Estimated by a model fitted to DFT

ZrRu (111) (Pm-3m)/Rh (111) (Fm-3m)
functional: ML-r2SCAN+rVV10
W_sep: 4.6 J/m²

Pm-3m SrTiO3(100) on Cmcm DyCl3(001)
functional: ML-r2SCAN+rVV10
W_sep: 0.4 J/m²

Pm-3m YB6(111) on Fm-3m Al(111)
functional: ML-r2SCAN+rVV10
W_sep: 1.8 J/m²

LiGa (111) (Fd-3m)/Ti3InN (111) (Pm-3m)
functional: ML-r2SCAN+rVV10
W_sep: 1.9 J/m²